# Machine-learning estimates (not first-principles results)

ML-r2SCAN gives VTiCrS₄ in Cm a heat of formation of -1.33 eV per atom.
ML-r2SCAN+rVV10 predicts that monolayer Bi2Se3 on Cd(0001) has an unrelaxed separation energy per unit area of 0.49 J/m2.
ML-r2SCAN+rVV10 with HSE06 band edges gives the ML MoTe₂/HfSiS interface (remark: this method failed a lab check) a barrier height Φ_Bn of 1.00 eV.
ML-HSE06 gives manganese selenate (MnSeO₄) in P2₁/m an estimated energy gap of 3.62 eV.
ML-r2SCAN+rVV10 gives amorphous Se-S-As (20 at.% S and 10 at.% As, balance Se) (remark: a learned potential made the glass) a mass density of 3.81 g/cc.
ML-r2SCAN+rVV10 predicts that KPdUSe3 in Cmcm has an estimated energy gap of 0.00 eV.
ML-HSE06 predicts that FeMnF₅ in Cmcm has an ε_∞ of 2.52.
ML-r2SCAN+rVV10 predicts that Sc₂Te₂Mo₃Se₄S₃ in P1̄ has an effective mass of holes of 0.84 m_e.
ML-r2SCAN+rVV10 gives B₂O₃(011̄1) covered by Re(0001) (remark: this method failed a lab check) a separation work of 0.62 J/m2.
an ML model of a dielectric-dependent hybrid + spin-orbit coupling predicts that the SrSnO₃/LaYO₃ heterojunction on a (001) SrZrO₃ substrate (remark: this method failed a lab check) has a conduction band offset of LaYO₃ with respect to SrSnO₃ of 3.39 eV.
ML-r2SCAN+rVV10 gives the ML SnS/NbC(100) interface an unrelaxed separation energy per unit area of 0.76 J/m2.
ML-r2SCAN+rVV10 with HSE06 band edges gives a Nb₂Se₃(101̄) (P2₁/m)/CsPbF₃(100) (Pm3̄m) stack (remark: this method failed a lab check) a barrier height Φ_Bn of 1.98 eV.
ML-r2SCAN predicts that Ca5Cd3O8 in R-3m has a r2SCAN high-frequency relative permittivity of 4.06.
ML-r2SCAN gives a ZrOs contact to 3C-SiC(100) an interfacial energy γ of 1.64 J/m2.
ML-r2SCAN+rVV10 with HSE06 band edges predicts that a Co₂Si(001) (Pnma)/ZnAl₂O₄(100) (Fd3̄m) stack (remark: this method failed a lab check) has a barrier height Φ_Bn of 2.46 eV.
ML-r2SCAN with HSE06 band edges gives an As substitutional on Ge in BaGeP₂O₈ in C2/m (in the growth that favours it most) (remark: further charges may be stable) a midgap formation energy of 0.75 eV.